Surrogate-model predictions

Within ML-predicted DFT-HSE06, fluorine incorporated on the oxygen sublattice paired with carbon incorporated on the zinc sublattice in wurtzite zinc oxide in P6_3mc is found to have a binding energy (positive if they attract) (C_Zn(0) + F_O(+1) → C_Zn–F_O(+1)) of 0.95 eV.
Within ML-predicted DFT-HSE06, a carbon vacancy defect paired with tantalum incorporated on the carbon sublattice in β-silicon carbide is found to have a binding energy (positive if they attract) (Ta_C(+1) + v_C(+2) → Ta_C–v_C(+3)) of 0.3 eV.
Within ML-estimated DFT-HSE06, an iron interstitial paired with boron incorporated on the gallium sublattice in wurtzite gallium nitride is found to have a binding energy (positive if they attract) (B_Ga(0) + Fe_i(0) → B_Ga–Fe_i(0)) of 0.79 eV.
Barium incorporated on the boron sublattice paired with a boron-on-nitrogen antisite defect in h-boron nitride was studied in ML-DFT-HSE06, where its binding energy (positive if they attract) (B_N(-1) + Ba_B(-1) → B_N–Ba_B(-2)) equals -0.22 eV.
A tin-on-oxygen antisite defect paired with molybdenum incorporated on the tin sublattice in cassiterite (tin dioxide) was studied in ML-estimated DFT-HSE06, where its binding energy (positive if they attract) (Fermi level at mid-gap) equals -0.2 eV.
A carbon interstitial paired with iodine incorporated on the oxygen sublattice in θ-alumina was studied in ML-estimated DFT-HSE06, where its binding energy (positive if they attract) (I_O(+1) + C_i(0) → I_O–C_i(+1)) equals 0.43 eV.
Within ML-estimated DFT-HSE06, Ca on Ce's site next to Li on Ce's site in ceria (CeO2) in Fm-3m is found to have a binding energy (positive if they attract) (Ca_Ce(-2) + Li_Ce(-3) → Ca_Ce–Li_Ce(-5)) of -0.42 eV.
Within ML-predicted DFT-HSE06, scandium incorporated on the hafnium sublattice paired with phosphorus incorporated on the hafnium sublattice in HZO (HfZrO4) in Pc (ordered mixed crystal) is found to have a binding energy (positive if they attract) (P_Hf(-3) + Sc_Hf(-1) → P_Hf–Sc_Hf(-4)) of -0.18 eV.